Surrogate-model predictions

When the F_N-K_Ga complex in alpha-GaN is calculated with ML-HSE06, the association energy for F_N(+2) + K_Ga(0) → F_N–K_Ga(+2) is 1.62 eV.
When the Be_i-Na_i complex in α-quartz SiO2 is calculated with surrogate HSE06, the E_B (neutral) is 0.63 eV.
When a nearest-neighbor pair of an extra, interstitial F atom and an extra, interstitial Cu atom in alpha-Al2O3 is calculated with ML-predicted HSE06, the binding energy for Cu_i(+3) + F_i(0) → Cu_i–F_i(+3) is 0.31 eV.
When substitutional zinc on the lanthanum sublattice next to an extra, interstitial fluorine atom in rhombohedral LaAlO3 is calculated with ML-HSE06, the fixed-charge binding energy (q = +1) is 1.01 eV.